Surrogate-model predictions

With surrogate HSE06, we obtain for N on the O sublattice as a nearest neighbour of I substituting for O in MgO in Fm-3m a reaction energy gain for I_O(+1) + N_O(0) → I_O–N_O(+1) of 0.48 eV.
With ML-HSE06, we obtain for the nearest-neighbour configuration of the Mg-on-Si substitution and substitutional Ti on the C site in 4H-SiC in P63mc a binding energy (positive if they attract) (Fermi level at mid-gap) of 1.22 eV.
With ML-estimated HSE06, we obtain for Mg at a site normally held by B adjacent to substitutional C on the N site in cubic BN a binding energy evaluated at the conduction band's bottom of -1.83 eV.
With ML-predicted HSE06, we obtain for the Mn_La-Nb_Al pair in rhombohedral LaAlO3 a binding energy of the -1 complex of 0.67 eV.